Surrogate-model predictions

NiB(111) on top of NiMnSb(110) / surrogate r2SCAN+rVV10 / work of separation: 2.61 J/m^2
BaPd(010) on top of MnAl(001) / surrogate r2SCAN+rVV10 / work of separation: 1.7 J/m^2
Ni3P(110) on top of Ni3S2(21-31) / surrogate r2SCAN+rVV10 / work of separation: 1.54 J/m^2
SiTe2(0001) on top of Rb2CaH4(001) / surrogate r2SCAN+rVV10 (remark: this method failed a lab check: work of separation) / work of separation: 0.24 J/m^2
Zn(0001) on top of body-centered cubic W(100) / surrogate r2SCAN+rVV10 / work of separation: 3.55 J/m^2
Cmcm LaRh(111) on Fm-3m Pd(110) / surrogate r2SCAN+rVV10 / work of separation: 3.7 J/m^2
rhombohedral GeTe(11-20) on top of Rb2Te(110) / surrogate r2SCAN+rVV10 / work of separation: 0.48 J/m^2
Fm-3m Cu(111) on P63mc CuI(0001)B / surrogate r2SCAN+rVV10 (remark: this method failed a lab check: work of separation) / work of separation: 0.94 J/m^2
BAsO4(100) on top of KCl(100) / surrogate r2SCAN+rVV10 / work of separation: 0.2 J/m^2
Th(100) on top of Rb2PbCl6(110) / surrogate r2SCAN+rVV10 (remark: this method failed a lab check: work of separation) / work of separation: 2.83 J/m^2
Pnma PtSi(011) on Fm-3m PaAs(100) / surrogate r2SCAN+rVV10 / work of separation: 2.03 J/m^2
I4/mmm TiGa3(112) on P-43m Cu3VS4(100) / surrogate r2SCAN+rVV10 (remark: this method failed a lab check: work of separation) / work of separation: 1.46 J/m^2
ScGe(001) on top of NaNO3(10-14) / surrogate r2SCAN+rVV10 (remark: this method failed a lab check: work of separation) / work of separation: 1.02 J/m^2
MnAs(10-10) on top of YZn(100) / surrogate r2SCAN+rVV10 / work of separation: 2.53 J/m^2
Zr5Te4(110) on top of CaP(10-10) / surrogate r2SCAN+rVV10 (remark: this method failed a lab check: work of separation) / work of separation: 1.58 J/m^2
V3Sn(100) on top of Si(100) / surrogate r2SCAN+rVV10 (remark: this method failed a lab check: work of separation) / work of separation: 3.31 J/m^2
Pt2Te3(0001) on top of Ba3As14(010) / surrogate r2SCAN+rVV10 (remark: this method failed a lab check: work of separation) / work of separation: 0.25 J/m^2
Tl(0001) on top of LaOBr(001) / surrogate r2SCAN+rVV10 (remark: this method failed a lab check: a work of adhesion's change between two substrates) / work of separation: 0.33 J/m^2
Ir(001) on Al2SiO5(001) (andalusite structure) / surrogate r2SCAN+rVV10 (remark: this method failed a lab check: a work of adhesion's change between two substrates) / work of separation: 1.28 J/m^2
Fm-3m Ca(100) on R-3m Ba3As2O8(01-12) / surrogate r2SCAN+rVV10 (remark: this method failed a lab check: work of separation) / work of separation: 0.92 J/m^2
AgMg(110) on top of α-cristobalite-structured SiO2(101) / surrogate r2SCAN+rVV10 (remark: this method failed a lab check: a work of adhesion's change between two substrates) / work of separation: 0.28 J/m^2
VB(010) on top of AlF3(01-12) / surrogate r2SCAN+rVV10 (remark: this method failed a lab check: work of separation) / work of separation: 0.84 J/m^2
MgGeP2(101) on top of CsS(010) / surrogate r2SCAN+rVV10 / work of separation: 0.69 J/m^2
Nb3Pt(111) on top of TaIrTe4(001) / surrogate r2SCAN+rVV10 / work of separation: 2.15 J/m^2